Neural-network predictions for real and hypothetical materials (not first-principles results).

When Sr3CaZn4 (space group No. 71) is calculated with ML-r2SCAN meta-GGA, the plasma frequency is 3.94 eV. We ran ML-r2SCAN meta-GGA on BaMg2Y6O12 (space group No. 82) (at 300 K) and found that its isotopically pure lattice thermal conductivity is 3.11 W/(m K). When Hf12Sc12N31 (space group C2/m) is calculated with ML-r2SCAN meta-GGA, the shear modulus is 107 GPa. We ran ML-r2SCAN+rVV10 on RbK2YV2O8 (space group No. 164) and found that its estimated band gap is 3.81 eV. We ran an ML model of a dielectric-dependent hybrid+SOC on the β-Al0.5Ga1.5O3/β-Al0.25In0.25Ga1.5O3 heterojunction, (001) orientation, at the in-plane lattice constant of β-AlGaO3 (remark: this method failed a lab check) and found that its hole barrier from the first layer into the second is -0.05 eV. When Zr in hcp Co at 500 K is calculated with ML-r2SCAN meta-GGA, the free energy of segregation to grain boundaries is -0.91 eV. When monolayer MoSi2N4 on Rh(111) is calculated with ML-r2SCAN+rVV10 with HSE06 band edges (remark: this method failed a lab check), the electron barrier is 0.72 eV. We ran ML-r2SCAN meta-GGA on HfSc2Ti7Mn3O25 (space group No. 164) and found that its bulk modulus is 213 GPa. When the Al2O3–crystalline WVC2 interface, with 2 O/nm² at the interface is calculated with ML-r2SCAN meta-GGA (remark: a learned potential made the glass; this method failed a lab check), the effective work function is 5.13 eV. When MgAl2CS2 (space group No. 164) is calculated with ML-r2SCAN+rVV10, the shear modulus is 49 GPa. We ran ML-r2SCAN+U on CuNiHgI3F3 (space group No. 10) and found that its estimated band gap is 0.51 eV. We ran ML-r2SCAN+rVV10 on the (112) surface of Ni9GeAs2 (space group P4/mmm) and found that its surface energy is 1.80 J/m². When a neutral missing N atom (v_{N}) in YAl4N5 (space group No. 4) (N-rich) is calculated with ML-r2SCAN meta-GGA, the formation energy is 4.44 eV. We ran ML-r2SCAN+rVV10 on the PdCoO2(01−11) (delafossite structure)–Pd(111) interface (remark: this method failed a lab check) and found that its work of separation is 2.25 J/m². When K6Ta3Nb3O12(TlO3)4 (space group No. 189) is calculated with ML-r2SCAN meta-GGA, the shear modulus is 62 GPa. We ran ML-r2SCAN meta-GGA on a neutral missing In atom (v_{In}) in Sc4Ir3In (space group No. 123) (In-rich) and found that its formation energy is 0.95 eV. When amorphous SiO2/HfO2 with an oxide layer of 50% Ag and 50% Sr is calculated with ML-r2SCAN meta-GGA (remark: a learned potential made the glass; this method failed a lab check; the HfO2 is largely crystalline), the threshold shift is -1.169 V. When the In2CaSe6 (001) surface (space group No. 136) (from the bulk band edges) is calculated with ML-HSE06 hybrid DFT, the ionization energy is 5.89 eV. We ran ML-r2SCAN+rVV10 on Ti3MgZn (space group Cmcm) and found that its bulk modulus is 96 GPa. We ran ML-r2SCAN meta-GGA on K3Sr2IO6 (space group C2/m) and found that its electron effective mass is 0.74 electron masses. When Ca3Zn2BiPd5 (space group No. 1) is calculated with ML-r2SCAN meta-GGA, the phonon-limited resistivity at 300 K is 32.4 μΩ cm. We ran ML-r2SCAN meta-GGA on the ZrDy2Pd (010) surface (space group No. 62) and found that its work function is 3.11 eV. When Zr5USb4 (space group I4/m) is calculated with ML-r2SCAN+rVV10, the bulk modulus is 102 GPa. When the GaAs/ZnS0.375Se0.625 heterojunction, (110) orientation, at the in-plane lattice constant of GaAs is calculated with ML-HSE06+SOC (remark: this method failed a lab check), the hole barrier from the first layer into the second is 1.09 eV.